| Formula | Theory | Remark | Φm,eff [eV] |
|---|---|---|---|
| crystalline W3VN4 on a SiO2 substrate | ML-DFT-r2SCAN | a learned potential made the glass; this method failed a lab check | 4.95 |